Machine-learning estimates, not calculations

When a complex of gallium substituting for aluminum and a phosphorus atom occupying an aluminum site in wurtzite AlN in P63mc is calculated with surrogate HSE06, the binding energy (positive if they attract) (Ga_Al(0) + P_Al(+2) → Ga_Al–P_Al(+2)) is 0.01 eV. When the nearest-neighbour pair of Ti substituting for Hf and substitutional P on the O site in baddeleyite-type HfO2 is calculated with ML-HSE06, the charge-conserving binding energy for P_O(+7) + Ti_Hf(0) → P_O–Ti_Hf(+7) is 1.13 eV.